Output of a DFT surrogate for real and hypothetical materials (not first-principles results):

orthorhombic ZnInPTe (space group Pmn2₁, #31) | ML-r2SCAN meta-GGA | ε(0): 11.8
orthorhombic Cu₂NiO₃ (space group Pmmn, #59) | ML-r2SCAN+U and HSE06 | ε(0): 10.7
monoclinic Na₅Mg₅Tl₃Ag₂F₂₀ (space group Cc, #9) | ML-r2SCAN meta-GGA | ε(0): 14.0
monoclinic BaV₂O₆ (space group C2/m, #12) | ML-r2SCAN meta-GGA | ε(0): 13.0
rhombohedral perovskite HgTiO₃ (space group R3c, #161) | ML-r2SCANh | ε(0): 70
rhombohedral Hf₂Ti₂WO₁₁ (space group R3, #146) | ML-r2SCAN+D4 | ε(0): 36.4
triclinic K₂ZrO₂(O₂) (space group P1̄, #2) | ML-r2SCAN meta-GGA | ε(0): 8.7
cubic Rb₄CaU₃O₁₂ (space group Im3̄m, #229) | ML-r2SCAN+U and HSE06 | ε(0): 14.5
monoclinic UVAgMoO₉ (space group C2/c, #15) | ML-r2SCAN meta-GGA | ε(0): 9.7
monoclinic SrMoSiO₅ (space group C2/m, #12) | ML-r2SCAN+U, with HSE06's ε∞ | ε(0): 15.9
triclinic Lu₂Co(SeO₄)₂(TeO₃)₂ (space group P1, #1) | ML-r2SCAN+U and HSE06 | ε(0): 8.0
monoclinic BaSnSiO₅ (space group C2/c, #15) | ML-HSE06 hybrid DFT | ε(0): 11.7
Rb2S3 (space group Cmc21) | ML-r2SCAN+rVV10 | ε(0): 6.23
rhombohedral K₂Mg(CO₃)₂ (space group R3̄m, #166) | ML-r2SCAN meta-GGA | ε(0): 6.41
CrHfTaO6 (space group P42nm) | ML-r2SCAN+U and HSE06 | ε(0): 23.4
Na3PO4 (space group Pmn21) | ML-r2SCAN meta-GGA | ε(0): 4.82
tetragonal Sc₂BeZnIn₂S₆ (space group I4̄2d, #122) | ML-HSEsol | ε(0): 23.2
monoclinic CaTi₃O₇ (space group Cc, #9) | ML-HSE06 hybrid DFT | ε(0): 42.0
orthorhombic ScSbO₄ (space group Pnc2, #30) | ML-r2SCAN meta-GGA | ε(0): 13.1
monoclinic PbGeS₄ (space group P2₁/c, #14) | ML-HSEsol | ε(0): 20.5
monoclinic MnSe₂O₅ (space group C2/c, #15) | ML-PBEsol+U | ε(0): 10.2
orthorhombic FeTaO₄ (space group Pnc2, #30) | ML-r2SCAN, with HSE06's ε∞ | ε(0): 34.1
hexagonal KFe₁₁O₁₇ (space group P6₃/mmc, #194) | ML-r2SCAN+U and PBEsol+U | ε(0): 19.5
triclinic Sr₅Pd₅Pt₆Pb₄S₁₂O₁₈ (space group P1̄, #2) | ML-r2SCAN meta-GGA | ε(0): 19.6
monoclinic La₂Ti₄O₁₁ (space group P2₁, #4) | ML-r2SCAN0 | ε(0): 43.0
triclinic Be₅(AsO₄)₃F (space group P1̄, #2) | ML-r2SCAN meta-GGA | ε(0): 5.76
SrBaB2O5 (space group C2) | ML-PBE0 | ε(0): 8.9
trigonal Ba₄AgSb₃O₁₂ (space group P3̄c1, #165) | ML-r2SCAN meta-GGA | ε(0): 20.2
monoclinic La₄Sc₃RhO₁₂ (space group P2₁/c, #14) | ML-r2SCANh | ε(0): 25.3
orthorhombic Y₂AgGaS₅ (space group Cmc2₁, #36) | ML-r2SCAN meta-GGA | ε(0): 17.1
orthorhombic Ba₈Ca₁₂C₅N₂₀ (space group Pnma, #62) | ML-r2SCAN meta-GGA | ε(0): 20.2
PtS2 (space group Pnnm) | ML-r2SCAN and PBEsol+U | ε(0): 18.7